formula & symmetry & theory & specific surface energy [J/m²] \\
\hline
(001)-oriented ordered Ca2MgW0.6Mo0.4O6 surface & I4/m & ML-r2SCAN & 1.2 \\